{"compound": "CaZr0.5Hf0.5O3/YLuO3 heterojunction, coherently strained to (001)-oriented Sr0.5Pb0.5HfO3", "method": "an ML model of a dielectric-dependent hybrid + spin-orbit coupling", "remark": "this method failed a lab check", "electron barrier from the first layer into the second [eV]": 0.8}
{"compound": "La0.5Y0.5Al0.25In0.75O3/LaAl0.25Sc0.75O3 heterojunction, coherently strained to (001)-oriented SrSnO3", "method": "an ML model of a dielectric-dependent hybrid + spin-orbit coupling", "remark": "this method failed a lab check", "electron barrier from the first layer into the second [eV]": 0.9}
{"compound": "Sr0.5Ca0.5TiO3/CaSnO3 heterojunction, coherently strained to (001)-oriented PbHf0.5Ti0.5O3", "method": "an ML model of a dielectric-dependent hybrid + spin-orbit coupling", "remark": "this method failed a lab check", "electron barrier from the first layer into the second [eV]": 0.2}
{"compound": "β-Al0.5Ga1.5O3/β-Al0.5In0.25Ga1.25O3 on β-Al0.25Ga1.75O3(010)", "method": "an ML model of a dielectric-dependent hybrid + spin-orbit coupling", "remark": "this method failed a lab check", "electron barrier from the first layer into the second [eV]": -0.3}
{"compound": "β-Al1.5In0.5O3/β-Y1.5Ga0.5O3 on β-Ga2O3(−201)", "method": "an ML model of a dielectric-dependent hybrid + spin-orbit coupling", "remark": "this method failed a lab check", "electron barrier from the first layer into the second [eV]": 0.6}
{"compound": "SrHf0.5Ge0.5O3/BaTiO3 heterojunction, coherently strained to (001)-oriented LaAlO3", "method": "an ML model of a dielectric-dependent hybrid + spin-orbit coupling", "remark": "this method failed a lab check", "electron barrier from the first layer into the second [eV]": -3.0}
{"compound": "CaTiO3/CaHf0.5Ti0.5O3 heterojunction, coherently strained to (001)-oriented AgNbO3", "method": "an ML model of a dielectric-dependent hybrid + spin-orbit coupling", "remark": "this method failed a lab check", "electron barrier from the first layer into the second [eV]": 0.7}
{"compound": "SrZr0.25Hf0.75O3/KTa0.75Nb0.25O3 on LaIn0.5Lu0.5O3(001)", "method": "an ML model of a dielectric-dependent hybrid + spin-orbit coupling", "remark": "this method failed a lab check", "electron barrier from the first layer into the second [eV]": -2.5}
{"compound": "KTaO3/PbHfO3 on SrTiO3(001)", "method": "an ML model of a dielectric-dependent hybrid + spin-orbit coupling", "remark": "this method failed a lab check", "electron barrier from the first layer into the second [eV]": 0.3}
{"compound": "CaTiO3/NaTaO3 heterojunction, coherently strained to (001)-oriented CaZr0.5Ge0.5O3", "method": "an ML model of a dielectric-dependent hybrid + spin-orbit coupling", "remark": "this method failed a lab check", "electron barrier from the first layer into the second [eV]": 0.2}
{"compound": "SrZrO3/Ba0.5Sr0.5ZrO3 heterojunction, coherently strained to (001)-oriented LaScO3", "method": "an ML model of a dielectric-dependent hybrid + spin-orbit coupling", "remark": "this method failed a lab check", "electron barrier from the first layer into the second [eV]": -0.3}
{"compound": "β-Al0.25Ga1.75O3/β-In0.5Ga1.5O3 heterojunction, coherently strained to (001)-oriented β-Ga2O3", "method": "an ML model of a dielectric-dependent hybrid + spin-orbit coupling", "remark": "this method failed a lab check", "electron barrier from the first layer into the second [eV]": -0.5}
{"compound": "LaGa0.5Sc0.5O3/La0.5Y0.5Al0.5Lu0.5O3 heterojunction, coherently strained to (001)-oriented LaGa0.5Sc0.5O3", "method": "an ML model of a dielectric-dependent hybrid + spin-orbit coupling", "remark": "this method failed a lab check", "electron barrier from the first layer into the second [eV]": 0.4}
{"compound": "β-Al1.5Ga0.5O3/β-Al1.25In0.5Ga0.25O3 heterojunction, coherently strained to (−201)-oriented β-Ga2O3", "method": "an ML model of a dielectric-dependent hybrid + spin-orbit coupling", "remark": "this method failed a lab check", "electron barrier from the first layer into the second [eV]": -0.6}
{"compound": "K0.5Na0.5TaO3/LaGaO3 on Ba0.5Sr0.5TiO3(001)", "method": "an ML model of a dielectric-dependent hybrid + spin-orbit coupling", "remark": "this method failed a lab check", "electron barrier from the first layer into the second [eV]": 1.8}
{"compound": "KTaO3/YGa0.25Lu0.75O3 heterojunction, coherently strained to (001)-oriented AgNbO3", "method": "an ML model of a dielectric-dependent hybrid + spin-orbit coupling", "remark": "this method failed a lab check", "electron barrier from the first layer into the second [eV]": 2.8}